formula & symmetry & theory & linear absorption coefficient (direct transitions, 589 nm) [per μm] \\
\hline
NaMgAgSnO4 & C2/m & ML-r²SCAN shifted to the HSE06 gap & 0.0 \\
monoclinic Rb$_{2}$TeSe$_{3}$ & No. 14 & ML-r²SCAN+rVV10 shifted to the HSE06 gap & 0.0 \\
monoclinic platinum(IV) sulfate & No. 12 & ML-r²SCAN+rVV10 shifted to the HSE06 gap & 0.0 \\
KLa(CO3)2 & C2/c & ML-r²SCAN shifted to the HSE06 gap & 0.0 \\